Please note that all values here are machine-learned estimates of the indicated method's results, not actual calculations or measurements. Some random noise has been added.

If ML-r2SCAN is used for the HfOs/Si(110) heterointerface hosting an interstitial F atom (remark: an idealized interface), the resulting dopant segregation energy (positive if the dopant prefers the semiconductor interior to every interface site) is -1.3 eV.
Based on ML-HSE06, the incremental interstitial binding energy for an extra Mo atom between lattice sites held at the Ge3V cluster in diamond cubic Si (Fd-3m) (remark: all defects neutral) is estimated at 2.80 eV.
For reference, the ML-r2SCAN segregation energy (energy change on moving the dopant from inside the semiconductor to its most stable interface site) for substitutional As in the interfacial region of ErSi/SiGe(001) (remark: an idealized interface) is -2.68 eV.
For the segregation energy (final minus initial energy as the dopant leaves the semiconductor interior for the best interface site) of the Ca0.8Ge0.2O1.2/SiGe(001) heterointerface hosting a single Sn atom replacing Si (remark: an idealized interface; a learned potential made the glass), ML-r2SCAN yields 0.1 eV.
For interstitial F next to interstitial Zn in zinc-blende CdTe (F-43m), the pair binding energy for neutral defects (positive means attraction) at the ML-HSE06 level of theory is about 1.40 eV.
Within ML-HSE06, the binding energy (positive if they attract) (between neutral defects) for the Te(O)-Au(i) associate in quartz (O2Si) (P3221, no. 154) comes to about -0.1 eV.
Result for a substitutional nitrogen impurity adjacent to the silver interstitial (N_Si–Ag_i) in silicon-I, ML-HSE06 level, association energy (energy released on pairing) for neutral pair from neutral constituents: 1.4 eV.
The ML-r2SCAN data give the segregation energy (dopant energy at the best interface site minus that inside the semiconductor) for an extra Mn atom between lattice sites at the AlO1.29N0.14/Si(001) interface (remark: an idealized interface; a learned potential made the glass) as 0.1 eV.
